triclinic Nb4Dy3Na3O16 [P1, #1] / ML-r2SCAN / refraction index 2.10
orthorhombic AuK2P2 [Cmcm, #63] / ML-r2SCAN and r2SCAN+rVV10 / refraction index 2.66
monoclinic Mg2CON2 [C2/c, #15] / ML-r2SCAN / refraction index 1.79
trigonal Rh2Ba3H12 [P-3m1, #164] / ML-HSE06 / refraction index 1.98
tetragonal Ag4TlCs3O4 [I41/acd, #142] / ML-r2SCAN / refraction index 2.11
orthorhombic CdDyCsSe3 [Cmcm, #63] / ML-r2SCAN and r2SCAN+rVV10 / refraction index 2.26
cubic CsAlO2 (cesium aluminate) [Fd-3m, #227] / ML-r2SCAN / refraction index 1.73
orthorhombic FeCsF4 [Cmcm, #63] / ML-r2SCAN+U and HSE06 / refraction index 1.533
NiAgUO6 [P42nm] / ML-r2SCAN+U and HSE06 / refraction index 2.82
monoclinic Cu3Pb2B4O11 [P2/c, #13] / ML-r2SCAN and HSE06 / refraction index 1.90
Mg8TeSe7 [F-43m] / ML-HSE06 / refraction index 2.09
tetragonal Ta9SbO25 [I-4, #82] / ML-HSE06 / refraction index 2.08
orthorhombic MnCa3N3 [Cmcm, #63] / ML-HSE06 / refraction index 2.49
ZnIn2Te2S2 [C2] / ML-r2SCAN and r2SCAN+rVV10 / refraction index 2.71
Na2MgB4N4H20 [I41/a] / ML-HSE06 / refraction index 1.529
trigonal Au3KS2 [P-3m1, #164] / ML-r2SCAN and r2SCAN+rVV10 / refraction index 2.50
monoclinic C4H4BrN2NaO3 [C2/c, #15] / ML-HSE06 / refraction index 1.612
monoclinic BaHfF6 (barium hexafluorohafnate) [P21/c, #14] / ML-r2SCAN / refraction index 1.538
orthorhombic AcAu3S3 [Imma, #74] / ML-r2SCAN / refraction index 2.73
orthorhombic CrCuSrS3 [Cmcm, #63] / ML-r2SCAN / refraction index 3.05
Cr6Fe3Cu7Pb3O21 [P63/mmc] / ML-HSE06, on the structure from r2SCAN+U, of the electrons alone, at long wavelengths / refraction index 2.43
hexagonal GaBaPO [P63mc, #186] / ML-HSE06 / refraction index 2.50
monoclinic Mo2ErLiO8 [P2/c, #13] / ML-r2SCAN / refraction index 2.03
rhombohedral AlTaLa4O10 [R-3c, #167] / ML-r2SCAN / refraction index 2.13
rhombohedral SrTl2Se2 [R-3m, #166] / ML-r2SCAN and HSE06 / refraction index 2.72
Te3SO8 [P-1] / ML-r2SCAN, of the electrons alone, at long wavelengths / refraction index 2.08
Au3VTe4 [P-43m] / ML-r2SCAN / refraction index 3.48
tetragonal WFeSr3O7 [I4mm, #107] / ML-HSE06 / refraction index 2.08
monoclinic Sr(OH)Br (strontium hydroxide bromide) [C2/m, #12] / ML-HSE06 / refraction index 1.662
cubic Zn2Si3O8 [P4332, #212] / ML-r2SCANh, of the electrons alone, at long wavelengths / refraction index 1.73
C13H11NO [P-1] / ML-r2SCAN / refraction index 1.76
orthorhombic OsLaO5 [Pmmm, #47] / ML-HSE06 / refraction index 2.30